Estimated by a model fitted to DFT

| Formula | Symmetry | Case | Method | Remark | Result |
|---|---|---|---|---|---|
| monoclinic HfO2 | P21/c | P on Hf's site next to Ti on Hf's site | ML-HSE06 | shallow levels aren't counted | transition level above valence band (0/-2) 4.24 eV |
| 4H-silicon carbide | - | silver substitutional on carbon complexed with a beryllium substitutional on silicon (AgC–BeSi) | ML-predicted HSE06 | shallow levels aren't counted | transition level above valence band (-2/-3) 2.8 eV |